# Values estimated by a neural network for materials that may not exist

[ML-r2SCAN+rVV10] intermetallic SrCoCa [P4/nmm, no. 129]: color coordinate L* = 77
[ML-r2SCAN+rVV10] yttrium gallium titanium telluride (Y3Ga3TiTe8) [Pm, no. 6]: color coordinate L* = 67
[ML-r2SCAN meta-GGA] Au5Rh5PtNiZn12 [Fm-3m, no. 225]: color coordinate L* = 79
[ML-r2SCAN meta-GGA] Ir3Co7Ga2Zn6Ti4 [Imm2, no. 44]: color coordinate L* = 79